Machine-learning estimates, not calculations

Within ML-predicted HSE06, a Sc_Zr substitution paired with a cobalt atom at an interstitial site in monoclinic ZrO2 is found to have a binding energy for Sc_Zr(-1) + Co_i(+3) → Sc_Zr–Co_i(+2) of 1.08 eV.
Within ML-estimated HSE06, the Si_C substitutional defect adjacent to Mg substituting for Si in 4H-SiC (remark: shallow levels aren't counted) is found to have a +2/0 level, VBM-referenced of 0.92 eV.